Pnma ZrPtGe(001) on P63/mmc MoS2(0001), fit 2; ML-r2SCAN+rVV10 with HSE06 band edges (remark: this method failed a lab check); barrier height ΦBp: 0.96 eV